Output of a DFT surrogate for materials that may not exist:

[ML-PBE0] HfPbO₄ [P2/c]: electronic permittivity = 4.70
[ML-r²SCAN+U+rVV10 and HSE06] InH₄V₃O₇ [P1̄]: electronic permittivity = 4.10
[ML-DFT-HSE06] AuRb₃Te₂ [P6₃/mcm]: electronic permittivity = 3.85
[ML-r²SCAN+U and HSE06] Cs2MnCrCl8 [R3m]: electronic permittivity = 3.05
[ML-DFT-r2SCAN] Cd2GeSe4 [P-42m]: electronic permittivity by r2SCAN = 6.69
[ML-DFT-HSE06] W₃Se₂S₄ [Cm]: electronic permittivity = 10.4
[ML-DFT-HSE06] BaIn2P2 [P63/mmc]: electronic permittivity = 10.4
[ML-DFT-HSE06] Nb₃YSr₃O₁₂ [R3]: electronic permittivity = 4.22
[ML-r²SCAN and r²SCAN+rVV10] SnC₄Se₇ [P3̄]: electronic permittivity = 7.63
[ML-r²SCAN and r²SCAN+rVV10] CoH6C5O4 [Pna21]: electronic permittivity = 2.86
[ML-r²SCAN and r²SCAN+rVV10] MgErRbTe₃ [Cmcm]: electronic permittivity = 5.58
[ML-r²SCAN and r²SCAN+rVV10] Cd₈Te₉S₅ [P1]: electronic permittivity = 8.7
[ML-DFT-r2SCAN] BaSb₂B₄O₁₂ [C2/c]: electronic permittivity = 3.02
[ML-r²SCAN+rVV10 and HSE06] Ga₄MgZnSe₈ [P4̄]: electronic permittivity = 6.21
[ML-DFT-r2SCAN] As₁₅Rh₂S₁₆Br₁₅ [P1]: electronic permittivity by r2SCAN = 6.50
[ML-r²SCAN and r²SCAN+rVV10] BeGeCl₄ [Cmcm]: electronic permittivity = 3.42
[ML-DFT-r2SCAN] W₂HgSmO₈ [P1̄]: electronic permittivity by r2SCAN = 4.21
[ML-r²SCANh] H₆Si₄O₅ [P321]: electronic permittivity = 2.35
[ML-DFT-r2SCAN] AcInTe3 [Pnma]: electronic permittivity = 11.4
[ML-DFT-r2SCAN] CoAsP [Cc]: electronic permittivity = 24.1
[ML-DFT-r2SCAN] AlAg₂AsS₄ [I4̄]: electronic permittivity = 7.42
[ML-r²SCAN and r²SCAN+rVV10] SnSr₃O [Pnma]: electronic permittivity = 12.3
[ML-PBE0] Ti₆ZrAlGdBa₇O₂₄ [R3m]: electronic permittivity = 4.52
[ML-DFT-r2SCAN] Hf₃Ga₄O₁₂ [P1̄]: electronic permittivity by r2SCAN = 4.20